Machine-learning estimates, not calculations

surrogate r²SCAN+rVV10 run on P63/mmc Be(10-11) on Cmcm ScGe(010) finished: W_sep = 2.32 J/m^2
surrogate r²SCAN+rVV10 run on P63/mmc NiSb(0001) on R-3c Zr3O(10-11) finished: W_sep = 4.01 J/m^2